Rough figures, taken from calculations and perturbed at random.

System: a Σ5(310) grain boundary in Mo with O at interstitial site 1, C at interstitial site 2 and S substituted at the tight site; functional: approximate r²SCAN (VASP, on a learned potential's structure, coarse mesh); E_seg per defect: -1.63 eV.
Note on cubic CoSi2(110) on a cubic GaP(110) substrate (remark: this method failed a lab check: a barrier's change between two metals on one substrate): EF − Ev at the interface with approximate r²SCAN+rVV10 with HSE06 band edges is 0.9 eV.
Density functional theory with approximate r²SCAN+rVV10 with HSE06 band edges puts the conduction band step from SiC to AlGaN2 for orthorhombic AlGaN2(010) [wurtzite (10-10)] on SiC(111)B (F-43m) at about 0.29 eV.
We report the approximate r2SCAN meta-GGA barrier to migration in the [0 0 1] direction for vanadium migration by the interstitial mechanism in HfO2 (Pca21, polar orthorhombic, charge +5) as about 2.09 eV.
The approximate r2SCAN meta-GGA prediction for the barrier to migration in the [0 1 0] direction of Mn_i migration in InGaZnO4 (P2/m, monoclinic, ordered crystalline, charge state +3, unpaired electrons: 4) (remark: In r2SCAN a form with the displaced host atom further from the guest, or the host further rearranged, lies up to 0.1 eV below the lowest compact form) is 0.9 eV.
Question: For a nearest-neighbor F_O–v_O pair in cubic Sc2O3, what is the metastable trap depth Ec − Et (-2/-3) in approximate HSE06 hybrid DFT? Answer: -0.1 eV.
The entry for a nearest-neighbor In_Ga–F_i pair in wurtzite GaN (remark: In_Ga–F_i(+1) is lower with its parts further apart; In_Ga–F_i can rearrange into a lower defect; the host may rearrange around In_Ga–F_i(+1)) records the approximate HSE06 hybrid DFT metastable trap depth Ec − Et (+1/0) as 2.98 eV.
[approximate r²SCAN+rVV10 with HSE06 band edges] The Ec − EF at the interface for tetragonal Ti5Te4(110) on a trigonal CaCd2Sb2(10-11) substrate (remark: this method failed a lab check: a barrier's change between two metals on one substrate) is about 0.1 eV.
With the approximate HSE06 hybrid DFT functional, the trap level Et − Ev (-1/-2) for a nearest-neighbor B_Ge–v_Ge pair in diamond-cubic Ge (Fd-3m, cubic) works out to 0.67 eV.
Within the approximate r²SCAN+rVV10 with HSE06 band edges approximation, the valence band step from C to Sm2O2Te for tetragonal Sm2O2Te(103) on cubic C(100) (remark: 4f levels left out) takes the value about 0.41 eV.
For a system consisting of N migration by the interstitial mechanism in Ga2O3 (C2/m, β-phase, charge +1, unpaired electrons: 2) (remark: If the spin changes on the way, to 0 unpaired electrons, the barrier in r2SCAN could be as low as 1.16 eV, or lower if opposite spins part; If the spin changes on the way, to 0 unpaired electrons, the barrier in HSE06 could be as low as 1.17 eV, or lower if opposite spins part; In r2SCAN, in the smaller cell, this record's own spin lies at only 1.11 eV at the highest saddle of the path with 0 unpaired electrons), the approximate r2SCAN meta-GGA upper bound on the migration barrier in the (2 0 -1) plane is about 2.97 eV.
Within approximate r2SCAN meta-GGA, the lowest energy found at a separation of 5.44 Å relative to the nearest-neighbor pair (charge state 0) for a nearest-neighbor Ga_Cd–P_Te pair in sphalerite-type CdTe comes to about -0.06 eV.
Approximate r2SCAN meta-GGA | vacancy-mediated In diffusion on the Zn sublattice in ZnTe (F-43m, cubic, zinc-blende, charge state -1) | energy of the highest saddle point for an impurity jump | about 0.6 eV
With the approximate r2SCAN meta-GGA functional, the segregation energy from bulk Si0.75Ge0.25 for Sn_Ge or Sn_Si at the interface between Si and the Si0.75Ge0.25(001) substrate (sheet concentration of 1.66×10¹⁴ atoms/cm²) (remark: the alloy is an ordered stand-in) works out to about -0.06 eV.
